Machine-learning estimates, not calculations

Q: What does ML-r²SCAN+rVV10 give for P-6m2 NbN(10-10) on Pnma Sn2S3(001) (remark: this method failed a lab check: work of separation)?
A: The work of separation is 0.4 J/m².

Q: What does ML-r²SCAN+rVV10 give for cubic CoSi2(111) grown on L12 VIr3(100)?
A: The work of separation is 4.75 J/m².